Machine-learning estimates, not calculations

formula & space group & case & theory & result \\
\hline
hexagonal GaN & - & F dopant on a N site neighboring a Sn dopant on a Ga site (F(N)–Sn(Ga)) & ML-estimated HSE06 & E_b for neutral defects (isolated defects minus complex) 1.11 eV \\
monoclinic HfO2 & P21/c, #14 & La dopant on a Hf site neighboring interstitial N (La(Hf)–N(i)) & ML-HSE06 & E_b for La(Hf) (q = -1) + N(i) (q = +2) -> (La(Hf)–N(i)) (q = +1) (isolated defects minus complex) 0.92 eV \\
diamond cubic Si & - & Ag at a substitutional site neighboring interstitial Cr (Ag(Si)–Cr(i)) & estimated HSE06 & E_b for neutral defects (isolated defects minus complex) 1.76 eV \\
HfZrO4 & Pc & Se on O's site next to a vacancy of Zr, an ordered alloy & surrogate HSE06 & E_b for Se(O) (q = +2) + V(Zr) (q = 0) -> (Se(O)–V(Zr)) (q = +2) (isolated defects minus complex) 5.81 eV \\